Rough figures, taken from calculations and perturbed at random

β-Ga2O3 (C2/m, monoclinic), Ca_Ga–V_Ga pair by approximate hybrid DFT (HSE06) (remark: Ca_Ga–v_Ga(0) can rearrange into a lower defect; Ca_Ga–v_Ga can rearrange into a lower defect; v_Ga(+1) can rearrange into a lower defect; the host may rearrange around v_Ga(+1); v_Ga can rearrange into a lower defect) → Eb (positive if bound) for Ca_Ga^- + V_Ga^+ ⇌ (Ca_Ga–V_Ga)^0 1.28 eV
4H-SiC (P63mc, hexagonal), Mg_Si–Mg_Si pair by approximate hybrid DFT (HSE06) (remark: Mg_Si–Mg_Si can rearrange into a lower defect) → Eb (positive if bound) for neutral pair from neutral constituents -0.46 eV
ZrSiO4 (I41/amd, tetragonal), P_Si–V_Si pair by approximate hybrid DFT (HSE06) (remark: P_Si–v_Si can rearrange into a lower defect; the host may rearrange around v_Si(-1); v_Si can rearrange into a lower defect) → Eb (positive if bound) for P_Si^+ + V_Si^- ⇌ (P_Si–V_Si)^0 -0.03 eV
ZnO, Mg_Zn–N_O pair by approximate hybrid DFT (HSE06) (remark: the host may rearrange around Mg_Zn–N_O(+3); the host may rearrange around N_O(+3)) → Eb (positive if bound) for Mg_Zn^0 + N_O^3+ ⇌ (Mg_Zn–N_O)^3+ -0.44 eV
GaN, Cd_Ga–Li_Ga pair by approximate hybrid DFT (HSE06) → Eb (positive if bound) for Cd_Ga^- + Li_Ga^- ⇌ (Cd_Ga–Li_Ga)^2- -0.44 eV
C (Fd-3m, cubic), B_C–O_C pair by approximate hybrid DFT (HSE06) → Eb (positive if bound) for Fermi level at the valence band maximum 3.89 eV
bixbyite In2O3, Ga_In–V_O pair by approximate hybrid DFT (HSE06) → Eb (positive if bound) for Ga_In^0 + V_O^2+ ⇌ (Ga_In–V_O)^2+ 0.41 eV
Si, B_Si–H_i pair by approximate hybrid DFT (HSE06) → Eb (positive if bound) for B_Si^- + H_i^+ ⇌ (B_Si–H_i)^0 0.82 eV